# Approximate values from a learned model

cubic La2O3 (#206), La vacancy by ML-r²SCAN with HSE06 band edges (remark: further charges may be stable) → transition level above valence band (0/-1) 1.21 eV